Rough figures, taken from calculations and perturbed at random

| Formula | Space group | Case | Method | Remark | Result |
|---|---|---|---|---|---|
| monoclinic HfO2 | #14 | Hf-site vacancy complexed with a Zr dopant on a Hf site (VHf–ZrHf) | approximate HSE06 | the host may rearrange around Zr_Hf–v_Hf(0); the host may rearrange around Zr_Hf–v_Hf(-1) | transition level ε(-1/0) measured from the VBM 2 eV |
| 4H-SiC | - | H interstitial complexed with an Al dopant on a Si site (H_i–Al_Si) | approximate HSE06 | - | association energy ((Al_Si-H_i)^{0} from Al_Si^{-1} + H_i^{+1}, positive if bound) 1.32 eV |